{"formula": "Zn2(SeO4)(SiO3)", "sg": "P21, #4", "xc": "ML-r2SCAN + SOC", "valence spin splitting coefficient α [eV Å]": 0.068}